Estimated by a model fitted to DFT

## P63mc MoN(10-10) on P4/nmm Bi2OS2(001)
ML-r²SCAN+rVV10 results
remark: this method failed a lab check: work of separation
ideal work of separation (W_sep): 1.48 J m-2